At the ML-r2SCAN+U shifted to the HSE06 gap level, Rb2Mn2Co2BiO11 (P21) shows a predicted absorption onset relative to the band gap of 0.083 eV.

According to ML-r2SCAN+rVV10 shifted to the HSE06 gap, C<sub>7</sub>H<sub>8</sub>Br<sub>3</sub>N (#14) has a predicted absorption onset relative to the band gap of 0.063 eV.

According to ML-r2SCAN shifted to the HSE06 gap, Sr<sub>2</sub>Pd<sub>3</sub>Se<sub>8</sub> (#2) has a predicted absorption onset relative to the band gap of 0.295 eV.

At the ML-r2SCAN+rVV10 shifted to the HSE06 gap level, RbCs<sub>2</sub>Tl<sub>3</sub>I<sub>6</sub> (#12) shows a predicted absorption onset relative to the band gap of 0.125 eV.

At the ML-r2SCAN shifted to the HSE06 gap + spin-orbit coupling level, SrZrTiCd<sub>2</sub>S<sub>7</sub> (#65) shows a predicted absorption onset relative to the band gap of 0.202 eV.

According to ML-r2SCAN shifted to the HSE06 gap, Bi<sub>3</sub>O<sub>2</sub>Se<sub>3</sub> (#139) has a predicted absorption onset relative to the band gap of 0.231 eV.

According to ML-r2SCAN+rVV10 shifted to the HSE06 gap, CdH<sub>2</sub>Cl<sub>2</sub> (#12) has a predicted absorption onset relative to the band gap of 0.299 eV.

According to ML-r2SCAN+U+rVV10 shifted to the HSE06 gap, K<sub>7</sub>Rb<sub>7</sub>Mn<sub>4</sub>I<sub>22</sub> (#9) has a predicted absorption onset relative to the band gap of 0.172 eV.

At the ML-r2SCAN shifted to the HSE06 gap level, Nd6Si4S17 (P-1) (remark: 4f levels left out) shows a predicted absorption onset relative to the band gap of 0.203 eV.

At the ML-r2SCAN+rVV10 shifted to the HSE06 gap level, RbCrGeTe3 (P21/m) shows a predicted absorption onset relative to the band gap of 0.222 eV.

According to ML-r2SCAN shifted to the HSE06 gap, AsOF<sub>3</sub> (#19) has a predicted absorption onset relative to the band gap of 0.230 eV.

At the ML-r2SCAN+rVV10 shifted to the HSE06 gap level, Cs2CuO2 (P212121) shows a predicted absorption onset relative to the band gap of 0.046 eV.